Approximate values: calculated results with some random noise added.

The hole barrier for a CoGa(110)/AlGaN2(100) [wurtzite (11-20)] Schottky contact (remark: this method failed a lab check: a barrier's change between two metals on one substrate), according to approximate r2SCAN+rVV10 with HSE06 band edges, is about 1.94 eV.
Going by approximate HSE06 with spin–orbit coupling, the hole barrier from the first layer into the second for the InAs0.9375Sb0.0625/Al0.25Ga0.75Sb heterojunction on GaSb(001) should be about -0.3 eV.
Approximate r2SCAN+rVV10 with HSE06 band edges puts the hole barrier from the lower sheet into the upper for In2Se3-tet/Mo0.25W0.75Te2 bilayer (remark: this method failed a lab check: barrier for holes) at about 0.62 eV.
The migration barrier (within the (0 0 1) plane) that approximate r²SCAN assigns to interstitial Ti (Ti_{i}) diffusion in bulk 2H-tungsten(IV) selenide (P6_3/mmc, No. 194, q = +2, unpaired electrons: 2) (remark: r2SCAN's barrier changed by -0.13 eV from the smaller supercell to the larger, so it may not be converged in the cell's size) is 0.91 eV.
If you need the transition level above valence band (-2/-3) for Sc on Al's site next to a vacancy of Al in wurtzite AlN (P63mc) (remark: Sc_Al–v_Al can rearrange into a lower defect), approximate HSE gives about 3.0 eV.
If you need the binding energy (positive if they attract) (between neutral defects) for the B_{Si}–C_{N} complex in β-trisilicon tetranitride, approximate HSE gives 1.25 eV.
For Ga2AsP(100) [zincblende (110)] deposited on Zr3GeO8(101), the work of separation expected from approximate r2SCAN+rVV10 is about 1.13 J/m².
The binding energy (positive if they attract) (Fermi level at the valence band's top) obtained with approximate HSE for the F_{O}–O_{N} complex in sinoite (disilicon dinitride oxide) is -1.07 eV.
In approximate r2SCAN+rVV10 with HSE06 band edges, the conduction offset (film less substrate) associated with P42/mnm SnO2(100) on P-4m2 AlInP2(112) [zincblende (110)] is -2.41 eV.
